Surrogate-model predictions

gallium antimonide, migration of the Ar interstitial, q=0
functional: ML-estimated HSE06
migration barrier: 1 eV